Estimated by a model fitted to DFT

ML-HSE06 run on 4H-SiC [P63mc], Cl on C's site next to Sn on Si's site finished: binding energy (positive if they attract) (between neutral defects) = 0.36 eV
ML-HSE06 run on monoclinic HfO2 [P21/c], Ca occupying one Hf site and an extra Ni atom between lattice sites on neighbouring sites finished: defect-pair binding energy for Ca_Hf(-2) + Ni_i(+3) → Ca_Hf–Ni_i(+1) = 2.15 eV
estimated HSE06 run on α-Al2O3, nitrogen replacing an oxygen atom next to interstitial fluorine finished: binding energy (positive if they attract) (between neutral defects) = 1.53 eV
ML-predicted HSE06 run on wurtzite GaN, complex of Be replacing a Ga atom and a W_Ga substitution finished: pair binding energy at total charge +2 = 1.47 eV